amorphous silicon lanthanum oxynitride (La/(Si+La) = 0.16, N/(N+O) = 0.28) by an ML model of a learned potential -> density 3.3 g/cm³
ZnSbO2Br (P21/m) by ML-DFT (r2SCAN) -> electronic permittivity by r2SCAN 4.6
Rb2HfBr4Cl2 (#12) by ML-r²SCAN+rVV10 -> predicted band gap 3.6 eV
PdTe2 (0001) contact on Na2O (111) by ML-r²SCAN+rVV10 with HSE06 band edges (remark: this method failed a lab check) -> electron barrier 2.7 eV
In2GaVO6 (#146) by ML-hybrid DFT (HSE06) -> electronic permittivity 4.3
P21/m Bi2In4S9(100) on R-3m Sr3V2O8(01-12) by ML-r²SCAN+rVV10 with HSE06 band edges -> valence offset (film less substrate) 1.3 eV
Mo3Ga (Pm-3n) by ML-DFT (r2SCAN) -> plasma frequency 4.5 eV
AgMg2AlS4 (#121), silver vacancy hopping, ion charge: 1, path: the easiest by ML-HSE06 on a learned potential's paths -> migration barrier 1.3 eV
Ca2ScNi2NO4 (P-1), (110) surface, from the bulk band edges by ML-r²SCAN+rVV10 -> ionization potential 3.5 eV
V3Cu on amorphous HfO2 by ML-DFT (r2SCAN) (remark: a learned potential made the glass) -> unrelaxed work of separation 2.8 J/m²
Pt2Ag3 (R-3m) by ML-DFT (r2SCAN) -> shear modulus 53 GPa
Ca3Hf21Be4N16 (#216) by ML-DFT (r2SCAN) -> resistivity at 300 K 69 μΩ cm
Tl2Sr2TiNb2O10 (#37), (010) surface plane by ML-DFT (r2SCAN) -> ionization potential 5.6 eV
amorphous Sb86Ti14 oxide by an ML model of a learned potential -> density 4.4 g/cm³
a-Se0.56Te0.23As0.14Ge0.07 by an ML model of a learned potential -> density 4.6 g/cm³
Zr3AlCu3Ge2S12 (C2/m) by ML-DFT (r2SCAN) -> hole mass 1.1 m_e
TiRu/diamond (111) interface by ML-r²SCAN with HSE06 band edges (remark: this method failed a lab check) -> electron barrier 4.1 eV
ordered Mg0.5Cd0.5SnAs2 (#82) by ML-r²SCAN+rVV10 -> electron effective mass 0.06 m_e
Sb3Cu on amorphous ZrO2 by ML-DFT (r2SCAN) (remark: a learned potential made the glass; this method failed a lab check) -> effective work function 4.6 eV
a-Ge0.48Se0.45Y0.07 by ML-r²SCAN+rVV10 (remark: a learned potential made the glass) -> density 4.9 g/cm³
Ag3V gate on a-SiO2 by ML-DFT (r2SCAN) (remark: a learned potential made the glass) -> unrelaxed work of separation 0.2 J/m²
Ba2InPaO6 (R-3), K on Ba's site by an ML model of the study of a defect (r²SCAN, against HSE06's band edges) (remark: further charges may be stable) -> defect's formation energy in mid-gap, under the growth that favours it -0.7 eV
AgMg2GaTe4 (#121) by ML-DFT (r2SCAN) -> electronic permittivity 6.7
CaSn5PdO2 (P-62m) by ML-DFT (r2SCAN) -> predicted band gap 0.0 eV